# Neural-network predictions for real and hypothetical materials

Q: What does ML-DFT (r2SCAN) give for Sn2Co4YbGe3 (space group P1, no. 1)?
A: The plasma frequency is 2.09 eV.

Task: estimate the ML-DFT (r2SCAN) result for NiTeS (space group Pmn21).
Answer: plasma frequency 2.56 eV